Machine-learning estimates, not calculations

| Compound | Functional | Remark | Work of separation [J/m²] |
|---|---|---|---|
| Ba₂ZnSb₂(010) covered by NiSi(001) | ML-predicted r2SCAN+rVV10 | this method failed a lab check: work of separation | 1.3 |